These calculated values have been blurred a little, so none is exact

Task: estimate the approximate hybrid DFT (HSE06) result for an oxygen self-interstitial in HfZrO4 in Pc (modeled as an ordered alloy) (remark: the host may rearrange around O_i(+2)).
Answer: ε(0/2+) − E_v 0.83 eV

Q: What does approximate hybrid DFT (HSE06) give for substitutional fluorine on the oxygen site paired with a missing zirconium atom in ZrSiO4 in I4_1/amd (remark: the host may rearrange around F_O–v_Zr(+1))?
A: The ε(-/+) − E_v is 1.04 eV.

Q: What does approximate hybrid DFT (HSE06) give for substitutional sulfur on the oxygen site paired with substitutional silicon on the hafnium site in m-HfO2 (remark: the host may rearrange around S_O–Si_Hf(+8); S_O–Si_Hf(+8) may not be converged; S_O–Si_Hf(+4) has rearranged away from the named sites; a level of S_O–Si_Hf may be missing)?
A: The ε(4+/8+) − E_v is 0.64 eV.

Q: What does approximate hybrid DFT (HSE06) give for substitutional gallium on the aluminum site paired with a missing aluminum atom in sapphire (Al2O3) (remark: Ga_Al–v_Al(+3) can rearrange into a lower defect; Ga_Al–v_Al(+2) can rearrange into a lower defect; Ga_Al–v_Al can rearrange into a lower defect)?
A: The ε(2+/3+) − E_v is -0.37 eV.